# A fitted model's guesses for real and hypothetical materials (not first-principles results)

With ML-r²SCAN, we obtain for Sc5Ir2Ga5 [I4/m] a bulk modulus B of 105 GPa.